At the ML-r²SCAN+rVV10 level, a Pd(001) coating on K-terminated cubic perovskite-structured KMgF$_3$(001) (remark: this method failed a lab check) shows a separation work of 0.43 J/m². At the ML-r²SCAN+rVV10 level, Pb3SnSe4 (P4/mmm) shows a bulk modulus of 54 GPa. According to ML-r²SCAN with HSE06's shift, melt-quenched amorphous Si-La-O (cation ratio Si:La = 68:32) (remark: a learned potential made the glass; this method failed a lab check) has an estimated band gap energy by the Tauc method of 6.53 eV. At the ML-r²SCAN+rVV10 level, tetragonal Al$_5$CdH$_3$S$_7$ (P4$_1$22, No. 91) (temperature: 300) shows an isotopically pure average lattice thermal conductivity at 300 K (r2SCAN, BTE) of 5.2 W/(m K). At the ML-r²SCAN+rVV10 level, phosphorene monolayer contacted by Sn(100) shows a W$_{ad}$ (unrelaxed) of 0.46 J/m². At the ML-HSEsol level, Rb4SnS4 (P2/m) shows an ε(0) of 7.2. According to ML-r²SCAN+rVV10, PtSe$_2$ monolayer contacted by NiAl(110) has a W$_{ad}$ (unrelaxed) of 1.09 J/m². At the ML-r²SCAN+rVV10 level, melt-quenched amorphous Zr-Si-P-La-O (cation ratio Zr:Si:P:La = 43:32:17:8) (remark: a learned potential made the glass) shows a formation energy of -3.23 eV atom⁻¹. At the ML-DFT (r2SCAN) level, Sn3GeC4 (Pmn21) shows an isotopically pure average lattice thermal conductivity at 300 K (r2SCAN, BTE) of 95 W/(m K). At the ML-DFT (r2SCAN) level, the (010) surface of MgGeO3 (C2/c) shows an ionization potential (IP) of 7.07 eV. According to ML-r²SCAN+rVV10, melt-quenched amorphous arsenic-antimony-tellurium-sulfur (13 at.% As, 61 at.% Sb, 22 at.% Te and 4 at.% S) (remark: a learned potential made the glass) has a formation energy of 0.07 eV atom⁻¹. According to ML-hybrid DFT (HSE06), orthorhombic La$_4$Au$_3$Se (Cmcm, No. 63) has an estimated bandgap of 0.00 eV. At the ML-r²SCAN+rVV10 level, the LiNbO$_2$(0001)/CaCd$_2$Sb$_2$(0001) interface (remark: this method failed a lab check) shows an ideal work of separation (W$_{sep}$) of 0.94 J/m². At the ML-DFT (r2SCAN) level, crystalline Lu$_3$Mg on top of a-HfO$_2$ (remark: a learned potential made the glass; this method failed a lab check) shows a gate electrode EWF of 3.36 eV. According to ML-B3LYP, Li6LaMg6Sb4As3 (P21212) has an ε(0) of 16.9. According to ML-DFT (r2SCAN), orthorhombic Ti$_2$GeO$_2$ (Pnma, No. 62) has an intraband plasma frequency of 2.37 eV. At the ML-DFT (r2SCAN) level, triclinic N$_{11}$O$_{16}$(SeO$_4$) (P1, No. 1) shows an effective mass of a hole (m*$_h$) of 11.0 m_0. At the ML-DFT (r2SCAN) level, amorphous Hf65Y27Si8 oxynitride with 19% N (remark: a learned potential made the glass) shows an ε$_s$ of 19.6. According to ML-DFT (r2SCAN), orthorhombic Ni$_2$BiAs (Pbcm, No. 57) has a formation energy per atom of -0.14 eV atom⁻¹. According to ML-r²SCAN+rVV10 with HSE06 band edges, the Ca$_3$SnO(100)/Ge(100) heterointerface has a valence band lineup (film measured from the substrate) of 0.46 eV. According to ML-DFT (r2SCAN), the titanium–boron anti-site defect pair in tetragonal Y$_{10}$Ti$_5$B$_{12}$N$_9$ (I4/m, No. 87) (charge: 0) has an energy cost of swapping two nearby atoms of 3.89 eV. At the ML-r²SCAN+rVV10 level, melt-quenched amorphous germanium-tellurium-selenium (37 at.% Ge, 27 at.% Te and 36 at.% Se) (remark: a learned potential made the glass) shows a Young's modulus of elasticity of 21.1 GPa. At the ML-DFT (PBEsol) level, hexagonal Co$_2$Ir$_3$ (P6$_3$/mmc, No. 194) shows an electron-phonon resistivity at 300 K of 12.8 micro-ohm cm. According to ML-r²SCAN+rVV10, Sn7Sb2AsP2 (C2/c) has a bulk modulus of 50.7 GPa.